Within ML-r²SCAN+rVV10, a film of R-3m CaGa2As2 (10-14) on Cmcm NaAlF4 (010) (remark: this method failed a lab check) is found to have a work of separation of 0.36 J/m².